Estimates, from a fitted model

compound | ML-estimated elastic constant C44 [GPa]
Ba(TaF6)2: 12.3
Ag0.94Ge0.06: 35.6
CsRbF2: 8.3
BVCe: 46.3
Ge5Yb3: 41.8
Eu9Ga3BP10: 28.8
Ba2Al4Cu2Pt: 31.0
I0.04Mo0.96: 99
Nb1.3Ni11.7: 115
Cl3Au2: 5.7
Pd0.97Cu0.03: 77
K6NaTe3Br19: 8.0
CrCoIr: 197
NaSiClO5: 20.9
YHoSn: 43.0
Cr0.8Ir0.2O2: 108
Cd0.2Co0.8: 60
Fe2.63Au1.37 (Fm-3m): 76
CsAu13: 29.5
Rb2PtBr6: 8.4
Sc0.9InFe0.1F6: 30.3
Cs2LiGe2I7: 6.7
K6SCl4: 8.1
YbDy3S6: 37.1